According to ML-r²SCAN, the a-HfO2–Ru3Hf interface (remark: a learned potential made the glass; this method failed a lab check) has an effective work function of 4.08 eV. At the ML-r2SCAN with HSE06 band edges level, magnesium on the copper site in ordered CuIn0.5Ga0.5S2 (space group I-4, tetragonal) (defect formation energy minimized over growth conditions) (remark: further charges may be stable) shows a formation energy with Fermi level in mid gap of 0.29 eV. According to ML-r2SCAN+rVV10, 1L-HfS2/zinc(0001) has a unrelaxed work of separation of 0.47 J/m². At the ML-HSE level, lead on the bismuth site in BiNa3Se3 (space group Pnma, orthorhombic) (remark: further charges may be stable) shows a transition level above valence band (0/-1) of 0.71 eV. At the ML-r2SCAN+rVV10 on a learned potential's paths level, barium diffusion via vacancies in Ag2BaSb2 (space group P21/m, monoclinic) (ion charge: 2, path: the easiest) shows a migration barrier of 2.00 eV. At the ML-r²SCAN level, MgCd4S5 (space group P3m1) shows a static permittivity of 8.2. At the ML-r²SCAN level, amorphous Ga31Zr26Sn23Si20 oxide (remark: a learned potential made the glass) shows a static dielectric constant of 12.7. According to ML-r²SCAN, the (0001) face of Al3Sc2Zn (space group R-3m, rhombohedral) has an adsorption energy of H by r2SCAN of -0.45 eV.